ML estimates (not first-principles results).

Bi12Nb5Si7 (Pmmm)
functional: ML-r2SCAN+rVV10
plasma frequency: 2.93 eV